# Properties predicted by machine learning for known or invented materials

With ML-HSE06, we obtain for Sr7TmMn4Ge4 (space group R-3) (remark: 4f levels left out) a predicted E_g of 0.00 eV.
Calculations on tetragonal YMgGe6 (space group P4/mmm) with ML-r2SCAN yield a modulus of elasticity in shear of 24.6 GPa.
Calculations on monoclinic Rb2Tl3PuO6 (space group C2/m) with ML-r²SCAN+U yield a bulk modulus B_0 of 38.6 GPa.
With ML-HSE06, we obtain for monoclinic Ba2GaBiO (space group P2_1/m) a predicted E_g of 0.45 eV.
With ML-HSE06, we obtain for BaAl2ZrO6 (space group I4/mmm) an ion-clamped dielectric constant of 3.66.
With ML-r²SCAN+rVV10 on a learned potential's paths, we obtain for Cd migration by the interstitial mechanism in Mg2CdZn2S5 (space group Cmc21) (charge: 2, path: the easiest) a migration barrier of 0.52 eV.
With ML-r²SCAN+rVV10, we obtain for ReB2(10−10) with an Os(0001) overlayer (remark: this method failed a lab check) a work of separation (WoS) of 5.36 J/m2.
Calculations on SrHfO3/La0.5Bi0.5In0.5Lu0.5O3 on BaSn0.5Ti0.5O3(001) with an ML model of a dielectric-dependent hybrid with spin–orbit coupling (remark: this method failed a lab check) yield a valence band offset E_v(SrHfO3) − E_v(La0.5Bi0.5In0.5Lu0.5O3) of -1.24 eV.
Calculations on the (010) surface of MgVSiO4 (space group Cmcm) with ML-r2SCAN yield a surface energy σ of 1.40 J/m2.
Calculations on a (111)-oriented surface of orthorhombic Hg2GeO4 (space group Fddd) (from the bulk band edges) with ML-HSE06 yield an ionization energy of 7.26 eV.
Calculations on a (010)-oriented surface of monoclinic Ba5SrAu3 (space group P2/m) with ML-r2SCAN yield a vacuum work function of 2.37 eV.
Calculations on a (011)-oriented surface of triclinic ReTe2 (space group P-1) with ML-r²SCAN+U yield an ionization energy of 4.82 eV.